# Predictions of a model fitted to DFT for materials that may not exist (not first-principles results)

We ran ML-r2SCAN+rVV10 on ScNi2(111) grown on hexagonal copper aluminum oxide (11-20) (remark: this method failed a lab check) and found that its work of separation is 2.5 J/m².
When NbGa3(101) grown on copper(111) is calculated with ML-r2SCAN+rVV10 (remark: this method failed a lab check), the work of separation is 3.0 J/m².
When cesium hexachloroplatinate (111) grown on silver thiophosphate (100) is calculated with ML-r2SCAN+rVV10 (remark: this method failed a lab check), the work of separation is 0.3 J/m².
We ran ML-r2SCAN+rVV10 on I4/mmm Hf3Te2(001) on Pnma NiSi(001), fit 2 (remark: this method failed a lab check) and found that its work of separation is 0.8 J/m².